The numbers that follow are not calculations or measurements: all are machine-learned estimates of what the specified method would give. Some random noise has been added.

In ML-estimated DFT-HSE06, the E_b for neutral pair from neutral constituents (> 0 is attractive) associated with Mg on Si's site next to Zr on Si's site in diamond cubic Si (Fd-3m) is about 1.7 eV.
Our ML-estimated DFT-HSE06 estimate of the binding energy for neutral pair from neutral constituents (> 0 is attractive) for the Be_Si-Ru_Si complex in diamond cubic silicon (Fd-3m) is 0.6 eV.
Density functional theory with ML-estimated DFT-HSE06 puts the total binding energy (energy released on assembling the neutral cluster from isolated neutral defects) for a single Se3GeV defect in diamond cubic silicon (Fd-3m) at 8.7 eV.
ML-estimated DFT-HSE06 | the As-Sn pair (As_Si–Sn_Si) in Si | pair binding energy (neutral defects, energy cost of separating the pair) | 0.28 eV
For the binding energy (positive if they attract) (between neutral defects) for a Ru$_\text{Si}$-Sc$_\text{i}$ pair in zinc-blende Si$_{0.5}$Ge$_{0.5}$ (F-43m, cubic, ordered alloy), the ML-estimated DFT-HSE06 value is 1.54 eV.
The E_bind (positive if bound) for neutral pair from neutral constituents that ML-estimated DFT-HSE06 assigns to Co_Si–N_i in silicon (Si) is 1.97 eV.
Next is a complex of a Bi-on-Si substitution and a Nb-on-Ge substitution in zinc-blende Si0.5Ge0.5 (long-range-ordered alloy), where ML-estimated DFT-HSE06 puts the pair binding energy (neutral defects, positive means attraction) at 1.4 eV.
[ML-estimated DFT-HSE06] The binding energy Eb for neutral defects (positive means attraction) for the Li–Fe complex (Li(i)–Fe(Si)) in zinc blende Si0.5Ge0.5 (ordered alloy structure) is 1.7 eV.
The short answer is that the ML-estimated DFT-HSE06 binding energy of the complex (neutral defects, isolated defects minus complex) for Sb on Ge's site next to Y on Ge's site in diamond-cubic Ge (Fd-3m) is 1.6 eV.
The short answer is that the ML-estimated DFT-HSE06 total vacancy-dopant binding energy for the dopant-decorated vacancy S2V in Ge (remark: all defects neutral) is 4.4 eV.
